Surrogate-model predictions

Pnma IrGe (001)/Cmcm ZrGe2 (010) by ML-r2SCAN+rVV10 => interfacial work of separation 2.9 J/m²
Im-3m Nb (100)/Pnma Ni3B (001) by ML-r2SCAN+rVV10 => interfacial work of separation 5.19 J/m²
Fm-3m CoSi2 (111)/P6_3/mmc Na3P (10-10) by ML-r2SCAN+rVV10 (remark: this method failed a lab check: work of separation) => interfacial work of separation 1.13 J/m²
P63/mmc Pt2Si3(0001) on Pm-3m CsPbF3(100) by ML-r2SCAN+rVV10 (remark: this method failed a lab check: work of separation) => interfacial work of separation 0.74 J/m²
Fm-3m NiSi2 (110)/Pnma LaCrO3 (110) by ML-r2SCAN+rVV10 (remark: this method failed a lab check: work of separation) => interfacial work of separation 0.89 J/m²
P2_1/c XeF4 (10-2)/Cmm2 V2MoO8 (010) by ML-r2SCAN+rVV10 => interfacial work of separation 0.15 J/m²
Pm-3n V3Si (100)/R-3c IrF3 (10-14) by ML-r2SCAN+rVV10 (remark: this method failed a lab check: work of separation) => interfacial work of separation 4.7 J/m²
Pm-3m SrTl (100)/I4/mmm La2O2Te (102) by ML-r2SCAN+rVV10 (remark: this method failed a lab check: work of separation) => interfacial work of separation 0.74 J/m²
P-3m1 Sc2C(01-11) on Fm-3m Ag(111) by ML-r2SCAN+rVV10 => interfacial work of separation 1.91 J/m²
Fm-3m Yb(100) on I-42m Cu2CdSnS4(001) by ML-r2SCAN+rVV10 (remark: this method failed a lab check: work of separation) => interfacial work of separation 3.38 J/m²
Fm-3m LaH2(110) on Pm-3n V3Sb(110) by ML-r2SCAN+rVV10 => interfacial work of separation 2.51 J/m²
Fd-3m LaPt2 (110)/R-3m Bi3Se4 (0001) by ML-r2SCAN+rVV10 => interfacial work of separation 1.8 J/m²
Fm-3m ZrC (100)/I4_1/amd YSi2 (103) by ML-r2SCAN+rVV10 => interfacial work of separation 1.96 J/m²
Fm-3m Pb (100)/Fm-3m HgF2 (111) by ML-r2SCAN+rVV10 (remark: this method failed a lab check: work of separation) => interfacial work of separation 1.36 J/m²
Pm-3m Ca3BiN (100)/Fm-3m Ar (111) by ML-r2SCAN+rVV10 => interfacial work of separation 0.13 J/m²
P6_3/mmc Cd (10-10)/I-42d MgGeAs2 (100) by ML-r2SCAN+rVV10 (remark: this method failed a lab check: work of separation) => interfacial work of separation 1.05 J/m²
P-3m1 CaMg2N2 (0001)/I4/mcm BaTe2 (100) by ML-r2SCAN+rVV10 => interfacial work of separation 0.56 J/m²
F-43m AlAs(110) on Pm-3m RbAu(110) by ML-r2SCAN+rVV10 => interfacial work of separation 0.81 J/m²
Sc (0001) in contact with N-terminated Ta2N (0001) by ML-r2SCAN+rVV10 (remark: this method has passed no lab check, and failed one on pairs that react) => interfacial work of separation 4.46 J/m²
Fm-3m Co2MnSi (111)/Pm-3m ThRh3 (111) by ML-r2SCAN+rVV10 => interfacial work of separation 3.94 J/m²
C2/m Ni3Sn4(001) on Pm-3m ThTe(100) by ML-r2SCAN+rVV10 => interfacial work of separation 3.19 J/m²
P6/mmm ScB2 (11-20)/P6/mmm LaCu2 (0001) by ML-r2SCAN+rVV10 => interfacial work of separation 3.24 J/m²
Fm-3m Au (111)/P-62m SrP (10-10) by ML-r2SCAN+rVV10 (remark: this method failed a lab check: work of separation) => interfacial work of separation 1.75 J/m²
Cmcm ScGe(010) on I4/mmm Ba2PbO4(112) by ML-r2SCAN+rVV10 (remark: this method failed a lab check: work of separation) => interfacial work of separation 2.77 J/m²